Surrogate-model predictions

## CuGaO<sub>2</sub>(01-12) [R-3m] on top of AgCuS(010) [Cmcm]
surrogate r2SCAN+rVV10 results
work of separation: 0.43 J/m^2

## RuSb<sub>2</sub>(110) [Pnnm] on top of LaScO<sub>3</sub>(100) [Pnma]
surrogate r2SCAN+rVV10 results
work of separation: 0.68 J/m^2